# Surrogate-model predictions (not simulated directly)

ML-r2SCAN meta-GGA gives Cd2Y2SrGeS8 (No. 2) a frequency of the highest longitudinal optical (LO) mode at the Γ point of 427 cm⁻¹.
ML-r2SCAN meta-GGA gives CsClF6 (R-3m) a frequency of the highest longitudinal optical (LO) mode at the Γ point of 646 cm⁻¹.
ML-r2SCAN meta-GGA predicts that HgK2F4 (No. 14) has a frequency of the highest longitudinal optical (LO) mode at the Γ point of 415 cm⁻¹.
ML-r2SCAN+rVV10 gives PtSO3 (P-1) a frequency of the highest longitudinal optical (LO) mode at the Γ point of 1138 cm⁻¹.
ML-r2SCAN+rVV10 gives Nb2AgF12 (No. 2) a frequency of the highest longitudinal optical (LO) mode at the Γ point of 753 cm⁻¹.
ML-r2SCAN meta-GGA gives Y12SiAg4Ge3S28 (P63) a frequency of the highest longitudinal optical (LO) mode at the Γ point of 507 cm⁻¹.
ML-r2SCAN+rVV10 gives CrInSe3 (No. 11) a frequency of the highest longitudinal optical (LO) mode at the Γ point of 285 cm⁻¹.
ML-r2SCAN meta-GGA gives Ca3P4O13 (No. 2) a frequency of the highest longitudinal optical (LO) mode at the Γ point of 1273 cm⁻¹.
ML-r2SCAN meta-GGA predicts that Gd2Y3Al2Bi3O15 (Pnma) has a frequency of the highest longitudinal optical (LO) mode at the Γ point of 792 cm⁻¹.
ML-r2SCAN meta-GGA predicts that LaMg3Al2P3O3 (P-1) has a frequency of the highest longitudinal optical (LO) mode at the Γ point of 749 cm⁻¹.
ML-r2SCAN meta-GGA predicts that Bi4ZnS7 (C2/m) has a frequency of the highest longitudinal optical (LO) mode at the Γ point of 310 cm⁻¹.
ML-r2SCAN meta-GGA predicts that ScMgCeN3 (No. 44) has a frequency of the highest longitudinal optical (LO) mode at the Γ point of 637 cm⁻¹.
ML-r2SCAN+rVV10 predicts that ordered SmBr0.25Cl0.75O (No. 2) has a frequency of the highest longitudinal optical (LO) mode at the Γ point of 581 cm⁻¹.
ML-r2SCAN meta-GGA predicts that Ga2CdBaF10 (No. 139) has a frequency of the highest longitudinal optical (LO) mode at the Γ point of 616 cm⁻¹.
ML-r2SCAN+U gives TmYO4 (No. 5) a frequency of the highest longitudinal optical (LO) mode at the Γ point of 852 cm⁻¹.
ML-r2SCAN+rVV10 gives TaBr5 (No. 87) a frequency of the highest longitudinal optical (LO) mode at the Γ point of 276 cm⁻¹.